hafnium yttrium oxynitride glass (Y/(Hf+Y) = 0.13, N/(N+O) = 0.11)
functional: ML-r2SCAN with HSE06's shift
remark: a learned potential made the glass; this method failed a lab check
predicted Tauc bandgap Eg: 4.3 eV

Sr0.46Si0.46Ca0.08O1.46 glass
functional: ML-r2SCAN with HSE06's shift
remark: a learned potential made the glass; this method failed a lab check
predicted Tauc bandgap Eg: 5.8 eV

In0.08Ge0.26Sb0.04Te0.62 glass
functional: ML-r2SCAN with HSE06's shift
remark: a learned potential made the glass; this method failed a lab check
predicted Tauc bandgap Eg: 0.5 eV

amorphous As18Ge16Te66
functional: ML-r2SCAN with HSE06's shift
remark: a learned potential made the glass; this method failed a lab check
predicted Tauc bandgap Eg: 0.7 eV

Sb0.34P0.49S0.17 glass
functional: ML-r2SCAN with HSE06's shift
remark: a learned potential made the glass; this method failed a lab check
predicted Tauc bandgap Eg: 0.6 eV

B0.45Hf0.37Si0.18O1.78 glass
functional: ML-r2SCAN with HSE06's shift
remark: a learned potential made the glass; this method failed a lab check
predicted Tauc bandgap Eg: 6.1 eV

Hf0.46Zn0.36Si0.18O1.64 glass
functional: ML-r2SCAN with HSE06's shift
remark: a learned potential made the glass; this method failed a lab check
predicted Tauc bandgap Eg: 4.9 eV

Hf0.53Si0.44Zr0.03O2 glass
functional: ML-r2SCAN with HSE06's shift
remark: a learned potential made the glass; this method failed a lab check
predicted Tauc bandgap Eg: 5.8 eV